# Neural-network predictions for real and hypothetical materials (not first-principles results)

| formula | space group | theory | maximum Drude plasma frequency [eV] |
|---|---|---|---|
| La2Pd3RhNi4 | P-4m2 | ML-DFT-r2SCAN | 3.23 |